Estimated by a model fitted to DFT

Q: What does estimated r²SCAN+rVV10 give for R-3c TeO3(11-20) on C2/c LiTa3O8(110)?
A: The work of separation is 1.02 J/m².

Q: What does estimated r²SCAN+rVV10 give for I4/mcm W5Si3(110) on P63/mmc Be(0001)?
A: The work of separation is 3.99 J/m².

Task: estimate the estimated r²SCAN+rVV10 result for Gd3BiO3(20-1) [C2/m] covered by MgAl2Se4(0001) [R-3m].
Answer: work of separation 0.67 J/m²

Q: What does estimated r²SCAN+rVV10 give for Ca4As2O(001) [I4/mmm] covered by GaSb(110) [F-43m]?
A: The work of separation is 0.52 J/m².